Estimated by a model fitted to DFT

[ML-predicted r2SCAN+rVV10] Fm-3m YB12(110) on F-43m AlSb(110) (remark: this method failed a lab check: work of separation): ideal work of separation = 1.7 J/m^2